Estimates, from a fitted model

In3BPb2O8 — ML-estimated static dielectric constant: 33.1
Sr2FeSe2O7 is characterized by a room-temperature ML-estimated static dielectric constant of 13.7.